{"formula": "Li₃Cr₃Ru₂Pt₂₄", "sg": "P3̄1m", "xc": "ML-DFT-r2SCAN", "cohesive energy [eV/atom]": 5.41}
{"formula": "SrCoIrB₂", "sg": "I4̄m2", "xc": "ML-DFT-r2SCAN", "interband ε2 (0.75 eV)": 24.1}